| Crystal | Symmetry | Case | Method | Remark | Result |
|---|---|---|---|---|---|
| c-BN(001)/TaSn2 interface | - | - | ML-r²SCAN with HSE06 band edges | this method failed a lab check | Φ_Bn 3.03 eV |
| LaMoO6Sb | P-1 | (10-1) surface, from the bulk band edges | ML-r²SCAN | - | IP 6.42 eV |
| BaI6Tl4 | P4/mnc | - | ML-r²SCAN+rVV10 | without LO-TO splitting | highest phonon wavenumber at q = 0 (without LO–TO splitting) 123 cm^-1 |
| Be2Si2C3 | P42/nmc | - | ML-r²SCAN | - | direction-averaged phonon thermal conductivity of the isotopically pure crystal at 300 K from the Boltzmann transport equation with r2SCAN 72 W m-1 K-1 |